Machine-learning estimates, not calculations

1. film of In4Se3(010) on InGaAs2(100) [zincblende (110)]: estimated r2SCAN+rVV10 work of separation 0.5 J/m²
2. film of InTe(110) on ZrW2(110): estimated r2SCAN+rVV10 work of separation 2.81 J/m²
3. film of SiC(100) (F-43m) on GeS(100): estimated r2SCAN+rVV10 work of separation 3.32 J/m²
4. film of Pd7Se4(110) on Ni(100): estimated r2SCAN+rVV10 work of separation 3.09 J/m²
5. Cmcm VB(111) on I4/mcm Ta2Si(101): estimated r2SCAN+rVV10 work of separation 4.73 J/m²
6. film of ScAl3(111) on GaF3(0001): estimated r2SCAN+rVV10 (remark: this method failed a lab check: work of separation) work of separation 2.28 J/m²
7. Pm-3m TmAu(111) on R3m Sb2TeSe2(0001): estimated r2SCAN+rVV10 (remark: this method failed a lab check: work of separation) work of separation 1.84 J/m²
8. film of MoP(0001) on RuB2(100): estimated r2SCAN+rVV10 work of separation 4.92 J/m²
9. Co(0001) on TaC(001) (rock salt structure): estimated r2SCAN+rVV10 (remark: this method has passed no lab check, and failed one on pairs that react) work of separation 3.17 J/m²
10. Pt3Sn(111) on B-terminated ZrB2(0001) (aluminium diboride structure): estimated r2SCAN+rVV10 (remark: this method has passed no lab check, and failed one on pairs that react) work of separation 3.66 J/m²
11. film of Mo2B(211) on Cu3TaSe4(100): estimated r2SCAN+rVV10 (remark: this method failed a lab check: work of separation) work of separation 1.65 J/m²
12. film of LuIr2(100) on Sm2O2S(01-11): estimated r2SCAN+rVV10 (remark: this method failed a lab check: work of separation) work of separation 1.55 J/m²
13. film of ZrRh3(111) on Al5C3N(0001): estimated r2SCAN+rVV10 (remark: this method failed a lab check: work of separation) work of separation 2.46 J/m²
14. film of CoAl(111) on NdHg(110): estimated r2SCAN+rVV10 work of separation 3.23 J/m²
15. film of NdCd(111) on BaO(100): estimated r2SCAN+rVV10 (remark: this method failed a lab check: work of separation) work of separation 1.04 J/m²
16. film of VTc(111) on LiCl(100): estimated r2SCAN+rVV10 (remark: this method failed a lab check: work of separation) work of separation 0.77 J/m²
17. film of YbSi2(10-11) on CsCuO(110): estimated r2SCAN+rVV10 (remark: this method failed a lab check: work of separation) work of separation 0.37 J/m²
18. film of Sm(0001) on BeSe(111)A: estimated r2SCAN+rVV10 (remark: this method failed a lab check: work of separation) work of separation 1.9 J/m²
19. film of NbRu(101) on TiAl3(112): estimated r2SCAN+rVV10 work of separation 4.13 J/m²
20. film of Hf2Ge(101) on CrB4(100): estimated r2SCAN+rVV10 work of separation 4.19 J/m²
21. film of LaSb(100) on ZnF2(101): estimated r2SCAN+rVV10 (remark: this method failed a lab check: work of separation) work of separation 1.17 J/m²
22. Fm-3m Rh2P(110) on P42/mnm MnF2(110): estimated r2SCAN+rVV10 (remark: this method failed a lab check: work of separation) work of separation 0.61 J/m²
23. I-4 Ni3P(110) on P63/mcm Y5Ge3(10-10): estimated r2SCAN+rVV10 work of separation 2.87 J/m²
24. film of ZrRu(100) on VB(010): estimated r2SCAN+rVV10 work of separation 5.45 J/m²
25. Cmcm ScSi(001) on Fm-3m ErAs(100): estimated r2SCAN+rVV10 work of separation 1.31 J/m²
26. film of YPt2(100) on Bi2TeO6(010): estimated r2SCAN+rVV10 (remark: this method failed a lab check: work of separation) work of separation 3.43 J/m²
27. film of Cu(100) on MnS(100): estimated r2SCAN+rVV10 (remark: this method failed a lab check: work of separation) work of separation 1.39 J/m²
28. NiAl(110) on CaCO3(10−14) (calcite structure): estimated r2SCAN+rVV10 (remark: this method failed a lab check: a work of adhesion's change between two substrates) work of separation 0.64 J/m²
29. film of Ta2C(01-11) on AuZn(100): estimated r2SCAN+rVV10 work of separation 3.1 J/m²
30. P4/mmm FePt(101) on Im-3m Nb(110): estimated r2SCAN+rVV10 work of separation 4.61 J/m²
31. film of Na(100) on Bi2TeO5(100): estimated r2SCAN+rVV10 (remark: this method failed a lab check: work of separation) work of separation 0.66 J/m²
32. film of GdGaO3(100) on cubic CdSe(110): estimated r2SCAN+rVV10 work of separation 0.56 J/m²